Surrogate-model predictions for possibly hypothetical materials

According to ML-r2SCAN, La2HfAsPPd in Cmmm has a bulk resistivity times mean free path along the axis where the product is largest of 56 ×10⁻¹⁶ Ω m².
At the ML-r2SCAN level, As2SbO6 in C2/c, No. 15 shows a bulk resistivity times mean free path along the axis where the product is largest of 460 ×10⁻¹⁶ Ω m².
At the ML-r2SCAN level, Ba16Zn2IrPdAu4 in R3m, No. 160 shows a bulk resistivity times mean free path along the axis where the product is largest of 62 ×10⁻¹⁶ Ω m².
According to ML-r2SCAN, Ru3Au2Si in Cmmm, No. 65 has a bulk resistivity times mean free path along the axis where the product is largest of 19 ×10⁻¹⁶ Ω m².
According to ML-r2SCAN, Hf4FeGa3 in P1, No. 1 has a bulk resistivity times mean free path along the axis where the product is largest of 43 ×10⁻¹⁶ Ω m².
At the ML-r2SCAN level, TiRu2B6 in Immm, No. 71 shows a bulk resistivity times mean free path along the axis where the product is largest of 19 ×10⁻¹⁶ Ω m².
According to ML-r2SCAN, NbCuZnAl in P-6c2, No. 188 has a bulk resistivity times mean free path along the axis where the product is largest of 18 ×10⁻¹⁶ Ω m².
According to ML-r2SCAN, Sr4LiAl2Co2Pt in P1, No. 1 has a bulk resistivity times mean free path along the axis where the product is largest of 82 ×10⁻¹⁶ Ω m².
At the ML-r2SCAN level, Pt3RhAl2 in P4/mmm, No. 123 shows a bulk resistivity times mean free path along the axis where the product is largest of 16 ×10⁻¹⁶ Ω m².
According to ML-r2SCAN, CrGe4 in I4/m has a bulk resistivity times mean free path along the axis where the product is largest of 30 ×10⁻¹⁶ Ω m².
At the ML-r2SCAN level, CoIr2 in Cmcm shows a bulk resistivity times mean free path along the axis where the product is largest of 14 ×10⁻¹⁶ Ω m².
According to ML-r2SCAN, LiPmSmZn in P4mm, No. 99 has a bulk resistivity times mean free path along the axis where the product is largest of 30 ×10⁻¹⁶ Ω m².
At the ML-r2SCAN level, Sc3Au2In in P4/mmm, No. 123 shows a bulk resistivity times mean free path along the axis where the product is largest of 16 ×10⁻¹⁶ Ω m².
At the ML-r2SCAN+rVV10 level, SrNiBi in P63/mmc, No. 194 shows a bulk resistivity times mean free path along the axis where the product is largest of 67 ×10⁻¹⁶ Ω m².
At the ML-r2SCAN level, Ta5Cu4Au in P4/mmm shows a bulk resistivity times mean free path along the axis where the product is largest of 25 ×10⁻¹⁶ Ω m².
At the ML-r2SCAN+rVV10 level, Lu4GeBi2 in I-42d, No. 122 shows a bulk resistivity times mean free path along the axis where the product is largest of 72 ×10⁻¹⁶ Ω m².